Surrogate-model predictions

When As on In's site next to Ge on In's site in ZB InP is calculated with estimated HSE06, the neutral-state association energy is 0.13 eV. When B substituting for Hf paired with Lu on the Hf sublattice at nearest-neighbour distance in polar orthorhombic HfO2 is calculated with surrogate HSE06, the binding energy, neutral complex from neutral partners is 1.23 eV. We ran ML-HSE06 on one Li atom in an interstitial position adjacent to the As_C substitutional defect in 4H-SiC (space group P63mc) and found that its fixed-charge binding energy for As_C(+1) + Li_i(+1) → As_C–Li_i(+2) is -0.23 eV. When Sn occupying one Si site adjacent to Sn substituting for Si in alpha-quartz SiO2 is calculated with ML-estimated HSE06, the pair binding energy (Sn_Si(-1) + Sn_Si(0) → Sn_Si–Sn_Si(-1)) is 0.13 eV. We ran ML-estimated HSE06 on Cl at a site normally held by As as a nearest neighbour of the Li interstitial in In0.5Ga0.5As, with In and Ga in alternate (001) planes (the real alloy is mostly random) and found that its binding energy (attraction positive) for Cl_As(+2) + Li_i(+1) → Cl_As–Li_i(+3) is -0.58 eV. We ran estimated HSE06 on substitutional Ca on the Zr site and substitutional Zr on the O site on neighbouring sites in monoclinic ZrO2 (space group P21/c) and found that its binding energy when E_F lies at the conduction band's bottom is -0.15 eV. When interstitial Cl and a single Li interstitial side by side in zinc-blende GaAs is calculated with ML-predicted HSE06, the binding energy (positive if they attract) (Fermi level at the valence band's top) is 0.01 eV. When the Zn_Ge-Ni_i pair in germanium is calculated with ML-estimated HSE06, the binding energy (Fermi level at the valence band's top) is 0.74 eV.